Neural-network predictions for materials that may not exist (not first-principles results).

With ML-hybrid DFT (HSE06), we obtain for CaZn2Au2 in P3m1 an estimated band gap of 0.00 eV. Calculations on Tm2Zn17 in R-3m with ML-DFT (r2SCAN) yield a bare plasma frequency ωpl of 4.53 eV. With ML-r²SCAN+rVV10, we obtain for Bi and Se on each other's sites in Bi2Se3 in C2/m (charge: 0) an antisite pair formation energy (nearby sites) of 2.12 eV. Calculations on SrSb2F12 in No. 5 with ML-r²SCAN and r²SCAN+rVV10 yield a static k value of 4.94.